ML-r2SCAN with HSE06 band edges predicts that a H interstitial (H_i) in orthorhombic Cu1 Ho1 S2 (Pnma, #62) (defect formation energy minimized over growth conditions) (remark: further charges may be stable) has a formation energy with Fermi level in mid gap of 1.75 eV.
ML-r2SCAN with HSE06 band edges predicts that antisite Pb on the Mg sublattice (Pb_Mg) in hexagonal Mg2 O8 Pb3 (P63mc, #186) (defect formation energy minimized over growth conditions) (remark: further charges may be stable) has a formation energy with Fermi level in mid gap of -0.98 eV.